Rough figures, taken from calculations and perturbed at random

At the approximate HSE06 hybrid DFT level, the fluorine–titanium complex (F_O–Ti_Hf) in ferroelectric orthorhombic HfO2 shows a pair binding energy (F_O^{+1} + Ti_Hf^{-2} -> (F_O-Ti_Hf)^{-1}, positive if bound) of 0.8 eV.